Estimates for ideal, clean interfaces

ML-predicted r²SCAN+rVV10 run on P63/mmc Sr(10-10) on Pnma PdGe(011) finished: interfacial work of separation = 2.12 J/m²
ML-predicted r²SCAN+rVV10 run on tetragonal W2B(101) on hexagonal Nb2AlC(0001) finished: interfacial work of separation = 5.7 J/m²
ML-predicted r²SCAN+rVV10 run on R-3m LiRhO2(0001) on F-43m GaP(110) finished: interfacial work of separation = 0.55 J/m²
ML-predicted r²SCAN+rVV10 run on cubic NbN(100) on orthorhombic FeAl3Si2(001) finished: interfacial work of separation = 2.58 J/m²